Calculated results with some random noise added

approximate HSE06 gives the (C_O + Lu_Hf) complex in m-HfO2 (remark: the host may rearrange around C_O–Lu_Hf(+5); C_O–Lu_Hf(+5) may not be converged) a (5+/3+) transition level above the valence band of 2.32 eV.
approximate HSE06 gives the (B_Ga + V_Ga) complex in GaN (remark: B_Ga–v_Ga can rearrange into a lower defect) a pairing energy (positive if bound) for B_Ga[0] + V_Ga[1+] → (B_Ga-V_Ga)[1+] of 0.31 eV.
approximate r²SCAN gives Ru-vacancy-assisted migration of Ru-site Al in Ru a ΔEm for 3D migration of 1.9 eV.
approximate HSE06 gives the (Mo_W + V_S) complex in 2H-WS2 (P63/mmc) a pairing energy (positive if bound) for Mo_W[0] + V_S[1−] → (Mo_W-V_S)[1−] of -0.12 eV.
approximate HSE06 predicts that O-vacancy-assisted migration of O-site C in wurtzite BeO (P63mc) (neutral) has a barrier to migration along the (0 0 1) plane of 2.98 eV.
approximate HSE06 gives Zr on Al's site next to interstitial H in wurtzite AlN (P63mc) a pairing energy (positive if bound) for Zr_Al[1+] + H_i[1−] → (Zr_Al-H_i)[0] of 1.37 eV.
approximate HSE06 predicts that the (V_Zn + H_i) complex in monoclinic InGaZnO4 (P2/m) (atomically ordered alloy) (remark: the host may rearrange around v_Zn–H_i(+1)) has a (1+/1−) transition level above the valence band of 0.54 eV.
approximate HSE06 predicts that the (V_Si + V_Si) complex in 3C-SiC (remark: v_Si–v_Si(0) can rearrange into a lower defect; v_Si can rearrange into a lower defect) has a pairing energy (positive if bound) for V_Si[0] + V_Si[0] → (V_Si-V_Si)[0] of 0.12 eV.
approximate HSE06 gives the (Be_Ga + Cl_O) complex in monoclinic Ga2O3 a (2+/1+) double donor level above the valence band of 0.32 eV.
approximate r²SCAN gives vanadium migration by the interstitial mechanism in Si (Fd-3m) (diamond-cubic, charge +2, unpaired electrons: 3) a ΔEm for 3D migration of 1.5 eV.
approximate HSE06 gives the (Ga_Al + Hf_Al) complex in θ-Al2O3 (C2/m) a pairing energy (positive if bound) for neutral defects of 0.45 eV.
approximate HSE06 gives the (W_Hf + V_Hf) complex in monoclinic ordered Hf0.5Zr0.5O2 (Pc) (atomically ordered alloy) (remark: W_Hf–v_Hf(-5) may not be converged; some electrons of W_Hf–v_Hf(-7) may be the host's own; W_Hf–v_Hf(-7) may not be converged; W_Hf–v_Hf can rearrange into a lower defect; a level of W_Hf–v_Hf may be missing) a (5−/7−) transition level below the conduction band of -0.01 eV.
approximate HSE06 predicts that the (O_S + P_S) complex in molybdenite (MoS2) (P63/mmc) has a pairing energy (positive if bound) for O_S[0] + P_S[1−] → (O_S-P_S)[1−] of 0.14 eV.
approximate HSE06 gives the (Ga_Zn + V_O) complex in ZnO a (3+/1+) transition level above the valence band of 1.05 eV.
approximate HSE06 predicts that C on Si's site next to Mg on Si's site in alpha-quartz SiO2 (P3221) (remark: C_Si–Mg_Si can rearrange into a lower defect; some electrons of C_Si(-2) may be the host's own; the host may rearrange around C_Si(-2)) has a pairing energy (positive if bound) for Fermi energy at the conduction band edge of 0.64 eV.
approximate HSE06 predicts that B vacancy in h-BN (P63/mmc) (remark: v_B can rearrange into a lower defect) has a (1−/2−) double acceptor level above the valence band of 3.75 eV.
approximate HSE06 predicts that the (Al_Ti + Mg_Ti) complex in anatase (TiO2) (remark: the host may rearrange around Al_Ti–Mg_Ti(+1); a lower state of Al_Ti–Mg_Ti(+1) may be missing; the host may rearrange around Al_Ti–Mg_Ti(0)) has a (1+/0) donor level above the valence band of 0.97 eV.
approximate HSE06 gives the (C_N + Si_N) complex in beta-Si3N4 a pairing energy (positive if bound) for C_N[1−] + Si_N[1+] → (C_N-Si_N)[0] of 2.18 eV.
approximate HSE06 gives the (Ge_La + V_O) complex in hexagonal La2O3 a pairing energy (positive if bound) for Fermi energy at mid-gap of 0.2 eV.
approximate HSE06 gives In on Ga's site next to Si on As's site in zinc-blende GaAs (F-43m) a pairing energy (positive if bound) for Fermi energy at mid-gap of -0.26 eV.
approximate HSE06 gives N on O's site next to interstitial H in monoclinic ZrO2 (P21/c) (remark: N_O–H_i(+5) may not be converged) a pairing energy (positive if bound) for N_O[4+] + H_i[1+] → (N_O-H_i)[5+] of -0.59 eV.
approximate HSE06 gives the (P_Si + V_Si) complex in zircon-type HfSiO4 (remark: P_Si–v_Si(-3) may not be converged; P_Si–v_Si can rearrange into a lower defect) a (0/3−) transition level above the valence band of 3.2 eV.
approximate HSE06 gives the (Zn_Cu + Zn_Cu) complex in cuprite Cu2O a (1+/0) donor level above the valence band of 1.18 eV.
approximate r²SCAN predicts that Zr-vacancy-assisted migration of Zr-site Re in rock-salt ZrN (Fm-3m) (remark: The lowest form has the vacancy as far from the guest as the definition allows, so they may repel, and be kept together only by the definition) has a ΔEm for 3D migration of 3.23 eV.